Please note that all values here are machine-learned estimates of the indicated method's results, not actual calculations or measurements. Some random noise has been added.

The relaxed film-substrate work of separation for the TiN(001)/Ti-ended aluminium diboride-type TiB2(0001) junction incorporating B at an areal density of 13.7 nm^-2 (remark: not checked against measurements), according to ML-r2SCAN, is 1.99 J/m2.
The ML-r2SCAN data give the relaxed work of separation (impurity left on the energetically preferred surface) for the Re(0001)/Ta-ended CuAl2-type Ta2B(001) junction incorporating 1.3e15 atoms/cm² of Cl (remark: not checked against measurements) as 1.15 J/m2.
Turning to the Bi(0001)/ThO2(111) (fluorite structure) junction incorporating O at a coverage of 1.57 ML (remark: not checked against measurements), the ML-r2SCAN relaxed interfacial work of separation amounts to about 0.6 J/m2.
Result for a film of Cu(001) on ZrN(001) (rock salt structure) with 3.6 atoms of S per square nanometre at the interface (remark: this method has passed no lab check, and failed one on pairs that react), ML-r2SCAN+rVV10 level, work of adhesion (energy per area to part the interface into relaxed surfaces, leaving the impurity where the energy is lower): 1.6 J/m².
The ML-r2SCAN+rVV10 result for the work of separation (relaxed separated slabs minus the joined interface, per unit area, with the impurity on its preferred side) of the Au(001)/CuAl2-type Ni2B(112) interface after the addition of 14.2 atoms/nm² of Zr (remark: this method has passed no lab check, and failed one on pairs that react) is about 4.9 J/m2.
Property: work of separation (relaxed, with the impurity staying on whichever surface gives the lower energy); system: Ba(110) on Ta2Si(112) (CuAl2 structure) with Ti at a dose of 5.0e14 cm^-2 where the two meet (remark: this method has passed no lab check, and failed one on pairs that react); ML-r2SCAN+rVV10 value: 1.5 J/m².
With exchange and correlation described by ML-r2SCAN+rVV10, the interfacial work of separation (both surfaces relaxed, impurity retained by the one that binds it more strongly) for the Pt(001)/RuO2(101) (rutile structure) interface after the addition of 3.4 atoms of B per square nanometre (remark: this method has passed no lab check, and failed one on pairs that react) is about 2.1 J/m².
Turning to Pb(001) deposited over 10.8 atoms/nm² of Cl on TaSi2(10-11) (C40 structure) (remark: this method has passed no lab check, and failed one on pairs that react), the ML-r2SCAN+rVV10 impurity-modified work of separation amounts to about 0.54 J/m2.
The ML-r2SCAN data give the relaxed adhesion energy (work per area to split the interface, minimized over which surface keeps the impurity) for niobium monoxide-type NbO(110) covered first with Cl at 13.0 atoms per nm² and then with Nb(110) (remark: not checked against measurements) as 1.5 J/m2.
In the case of a layer of Rh(001) on a substrate of delafossite-type PtCoO2(01-12) with an amount of N equivalent to 2/3 ML sandwiched between them (remark: not checked against measurements), the work of separation from ML-r2SCAN is 1.7 J/m².
The entry for an interface holding 2.2 atoms/nm² of Ti between Pt(001) and GaPO4(01-12) (berlinite structure) (remark: this method failed a lab check: a work of adhesion's change between two substrates) records the ML-r2SCAN+rVV10 work of adhesion (energy per area to part the interface into relaxed surfaces, leaving the impurity where the energy is lower) as about 1.6 J/m².
The predicted work of separation (relaxed separated slabs minus the joined interface, per unit area, with the impurity on its preferred side) for an overlayer of TiN(001) on ε-TaN-type TaN(11-20) with 6.4 C atoms per square nanometre at the buried interface (remark: not checked against measurements), using ML-r2SCAN, is 1.0 J/m².
ML-r2SCAN+rVV10 | the Cr(110)/Ti-ended Ti5Si3(0001) (Mn5Si3 structure) boundary decorated with a sheet density of 9.8e14 Cl atoms per cm² (remark: this method has passed no lab check, and failed one on pairs that react) | work of separation after relaxation | about 0.8 J/m2
In the ML-r2SCAN+rVV10 description of Rh(111) on HfO2(001) (tetragonal zirconia structure) with N impurities at 9.2e14 cm⁻² trapped beneath the film (remark: this method failed a lab check: a work of adhesion's change between two substrates), the relaxed separation work (lower of the values for leaving the impurity on the film or on the substrate) is 0.7 J/m2.
